A fitted model's guesses for known or invented materials

With ML-r2SCAN+rVV10 with HSE06 band edges, we obtain for Fm-3m NaF(100) on I-42d CuInS2(101) a conduction band offset (NaF relative to CuInS₂) of 4.08 eV. Calculations on the β-Lu₂Si₂O₇(010)/trigonal SnS₂(0001) heterointerface with ML-r2SCAN+rVV10 with HSE06 band edges yield a conduction band offset (Lu₂Si₂O₇ relative to SnS₂) of 4.93 eV.